Surrogate-model predictions

surrogate r2SCAN+rVV10 run on ZnAl2Se4(001)/GaP(100) finished: work of separation = 1.26 J/m²
surrogate r2SCAN+rVV10 run on NbO(100)/Na(111) finished: work of separation = 1.29 J/m²
surrogate r2SCAN+rVV10 run on P-3m1 CaI2(0001) on Pm-3m TlBr(110) finished: work of separation = 0.21 J/m²
surrogate r2SCAN+rVV10 run on P6222 TaGe2(10-10) on Fm-3m Co2MnGa(110) finished: work of separation = 3.31 J/m²
surrogate r2SCAN+rVV10 run on Fe3Al2Si4(001)/NbGa3(101) finished: work of separation = 3.21 J/m²
surrogate r2SCAN+rVV10 run on Fm-3m Ag(100) on P63/mmc Hf2S(0001) finished: work of separation = 3.28 J/m²
surrogate r2SCAN+rVV10 run on VIr3(100)/Pt3Si(10-1) finished: work of separation = 4.75 J/m²
surrogate r2SCAN+rVV10 run on Ni3Si(110)/V3B2(110) finished: work of separation = 5.88 J/m²
surrogate r2SCAN+rVV10 run on ScB2(10-11)/CoGa3(001) finished: work of separation = 2.98 J/m²
surrogate r2SCAN+rVV10 run on ZrTe(10-10)/CoGe2(201) finished: work of separation = 0.82 J/m²
surrogate r2SCAN+rVV10 run on Zr3AlN(010)/Ta2Ni(110) finished: work of separation = 4.9 J/m²
surrogate r2SCAN+rVV10 run on P4/mmm TiAl(101) on I4/mmm BaO2(110) (remark: this method failed a lab check: work of separation) finished: work of separation = 3.17 J/m²
surrogate r2SCAN+rVV10 run on Im-3m Li(111) on Pm-3m KMnF3(100) (remark: this method failed a lab check: work of separation) finished: work of separation = 1.93 J/m²
surrogate r2SCAN+rVV10 run on Ni2In3(10-10)/monoclinic BiVO4(110) (remark: this method failed a lab check: work of separation) finished: work of separation = 0.93 J/m²
surrogate r2SCAN+rVV10 run on LaLuO3(001)/SrP(10-10) finished: work of separation = 1.26 J/m²
surrogate r2SCAN+rVV10 run on CuAu(101)/MoP(10-11) finished: work of separation = 2.84 J/m²
surrogate r2SCAN+rVV10 run on Ge(111)/Sr4As2O(001) finished: work of separation = 1.01 J/m²
surrogate r2SCAN+rVV10 run on SrMg2N2(10-11)/RbTmS2(10-14) finished: work of separation = 0.73 J/m²
surrogate r2SCAN+rVV10 run on Pnma NiSi(001) on P42/mnm SnO2(110) (remark: this method failed a lab check: work of separation) finished: work of separation = 2.25 J/m²
surrogate r2SCAN+rVV10 run on MgF2(110)/Sr2NI(0001) finished: work of separation = 0.28 J/m²
surrogate r2SCAN+rVV10 run on CuS(0001)/BP(111)B (remark: this method failed a lab check: work of separation) finished: work of separation = 1.57 J/m²
surrogate r2SCAN+rVV10 run on ZrSiSe(001)/Fe2B(211) finished: work of separation = 1.22 J/m²
surrogate r2SCAN+rVV10 run on BaSnO3(100)/BaWO4(001) finished: work of separation = 1.14 J/m²
surrogate r2SCAN+rVV10 run on TaNi2(001)/Ni3Se2(10-11) finished: work of separation = 2.58 J/m²